# Output of a DFT surrogate for possibly hypothetical materials (not first-principles results)

crystal	symmetry	functional	remark	result
CuZn(110)/MgGa2O4(001)	-	ML-r2SCAN+rVV10	this method failed a lab check	work of separation 0.70 J/m²
Sn3As4	P-43m	ML-DFT-r2SCAN	-	electronic permittivity by r2SCAN 15.3